Machine-learning estimates, not calculations

According to ML-estimated r²SCAN+rVV10, I4/mmm Y2BiO2(101) on Cmc21 Si2N2O(110) (remark: this method failed a lab check: work of separation) has a work of separation of 1.7 J/m².

At the ML-estimated r²SCAN+rVV10 level, the Ca(111)/C54-structured TiSi2(010) interface (remark: this method has passed no lab check, and failed one on pairs that react) shows a work of separation of 2 J/m².

At the ML-estimated r²SCAN+rVV10 level, hexagonal Cd(10-10) with a cubic Ti2C(110) overlayer shows a work of separation of 3.3 J/m².

According to ML-estimated r²SCAN+rVV10, B3 AlSb(110) with a β-DyH2(111) overlayer (remark: this method failed a lab check: work of separation) has a work of separation of 1.1 J/m².

At the ML-estimated r²SCAN+rVV10 level, zircon-type CaCrO4(100) with a wurtzite-stannite Cu2MgSiS4(010) overlayer shows a work of separation of 0.7 J/m².

According to ML-estimated r²SCAN+rVV10, tetragonal CuInS2(101) with a rhombohedral Y2C(0001) overlayer (remark: this method failed a lab check: work of separation) has a work of separation of 2.6 J/m².

At the ML-estimated r²SCAN+rVV10 level, α-NaFeO2-type KBiS2(11-20) with a cubic LiBr(100) overlayer shows a work of separation of 0.3 J/m².

At the ML-estimated r²SCAN+rVV10 level, the Rh(001)/PdSi(111) interface (remark: this method has passed no lab check, and failed one on pairs that react) shows a work of separation of 4.4 J/m².

At the ML-estimated r²SCAN+rVV10 level, P63/m Nb3S4(11-20) on Pm-3m Ni3Si(100) shows a work of separation of 2.4 J/m².

According to ML-estimated r²SCAN+rVV10, body-centered cubic Na(100) with a cubic BaNbO3(100) overlayer has a work of separation of 1 J/m².

According to ML-estimated r²SCAN+rVV10, cubic ZnTe(110) with a bct In(110) overlayer (remark: this method failed a lab check: work of separation) has a work of separation of 0.5 J/m².

According to ML-estimated r²SCAN+rVV10, the Re(0001)/LiYF4(101) interface (remark: this method failed a lab check: a work of adhesion's change between two substrates) has a work of separation of 0.5 J/m².

At the ML-estimated r²SCAN+rVV10 level, Fm-3m TiC(100) on Imma BaAg2(112) shows a work of separation of 1.4 J/m².

At the ML-estimated r²SCAN+rVV10 level, rhombohedral Bi3Se4(0001) with a cubic LaPt2(110) overlayer shows a work of separation of 1.8 J/m².

At the ML-estimated r²SCAN+rVV10 level, I4/mcm Nb5Si3(100) on Pnma Sr2Si(100) (remark: this method failed a lab check: work of separation) shows a work of separation of 1.9 J/m².

At the ML-estimated r²SCAN+rVV10 level, tetragonal Ga2Te5(121) with a hexagonal Zr(10-11) overlayer (remark: this method failed a lab check: work of separation) shows a work of separation of 2.9 J/m².

At the ML-estimated r²SCAN+rVV10 level, tetragonal AgInSe2(101) with a hexagonal Ti3Se4(11-20) overlayer (remark: this method failed a lab check: work of separation) shows a work of separation of 0.4 J/m².

According to ML-estimated r²SCAN+rVV10, L12 ThRh3(111) with a tetragonal Mo2N(101) overlayer has a work of separation of 4.2 J/m².

At the ML-estimated r²SCAN+rVV10 level, cubic Cs2PbCl6(111) with a hexagonal Cr2AlC(0001) overlayer (remark: this method failed a lab check: work of separation) shows a work of separation of 2.1 J/m².

According to ML-estimated r²SCAN+rVV10, cubic TiW(100) [bcc (100)] with a cubic ScAs(100) overlayer has a work of separation of 2.2 J/m².

At the ML-estimated r²SCAN+rVV10 level, hexagonal WC(10-10) with a body-centered cubic Na(110) overlayer shows a work of separation of 1.7 J/m².

At the ML-estimated r²SCAN+rVV10 level, orthorhombic MgTi2O5(001) with a hexagonal BaNiO3(10-10) overlayer shows a work of separation of 0.9 J/m².

At the ML-estimated r²SCAN+rVV10 level, the Sr(001)/WO2(100) interface (remark: this method has passed no lab check, and failed one on pairs that react) shows a work of separation of 1.6 J/m².

At the ML-estimated r²SCAN+rVV10 level, rhombohedral Bi2Te3(0001) with a cubic SnTe(111) overlayer shows a work of separation of 0.4 J/m².